A fitted model's guesses for known or invented materials (not calculations).

formula	space group	case	method	remark	result
Fe	Im-3m	dilute Ru solute	ML-r²SCAN	-	impurity solution energy relative to its pure element 0.37 eV
La2FeRh3	R-3m	-	ML-r²SCAN	-	estimated band gap Eg 0.00 eV
Zr3C2Te	P-3m1	-	ML-r²SCAN	-	G 108 GPa
CaSc2TiO6	R3	-	ML-r2SCAN+U and HSE06	-	low-frequency dielectric constant 21.1
amorphous Si93W7 oxide	-	-	ML-r2SCAN+rVV10	a learned potential made the glass	gravimetric density 2.55 g cm⁻³
TiN(001) on Li2SiO3(100) (lithium metasilicate structure)	-	-	ML-r2SCAN+rVV10 with HSE06 band edges	-	electron injection barrier 1.92 eV
melt-quenched amorphous Ge9Sb52Te20Se19	-	-	ML-r2SCAN+rVV10	a learned potential made the glass	formation energy per atom (E_form) 0.01 eV/atom
TiVCu4Ni2O8	P-4	-	ML-r2SCAN+U	without LO-TO splitting	highest Γ-point phonon frequency 752 cm^-1
CsDyS2	P63/mmc	-	ML-r2SCAN, averaged at 300 K, over all directions	-	avg. mh* 1.16 m_0
LaSi/Ge(110)	-	-	ML-r²SCAN	-	areal energy density of the interface -0.41 J/m2
KCsAg2I4	I222	-	ML-r2SCAN+rVV10	-	mh* 0.78 m_0
Sr3FeWO7	I4mm	-	ML-HSE06	-	high-frequency relative permittivity 4.36
Li7NbO6	R3	single Li ↔ Nb site swap, charge: 0	ML-r²SCAN	-	energy cost of swapping two nearby atoms 2.11 eV
K2LiCoCl6	P-3m1	-	ML-HSE06	-	estimated band gap Eg 3.32 eV
YNiBi(110)/SrS(100) heterointerface	-	-	ML-r2SCAN+rVV10 with HSE06 band edges	-	VBM of YNiBi relative to SrS 2.88 eV
Sr4RhTaO8	Cmmm	La on Sr's site	ML-HSE06	further charges may be stable	(+1/0) charge transition level above the VBM 2.95 eV